{"compound": "tetragonal MgMnSe2", "space_group": "P-4m2", "method": "ML-r2SCAN+rVV10 and HSE06", "ion-clamped dielectric constant": 4.7}
{"compound": "trigonal MnCu2Pd8RuAu2", "space_group": "P3m1", "method": "ML-DFT-r2SCAN", "shear modulus μ [GPa]": 54}